Estimates for ideal, clean interfaces

Formula	Functional	Work of interfacial separation [J/m^2]
IrSi(010)/TaNi3(100) junction	surrogate r²SCAN+rVV10	4.25
Ni3P(110)/YPo(100) junction	surrogate r²SCAN+rVV10	1.9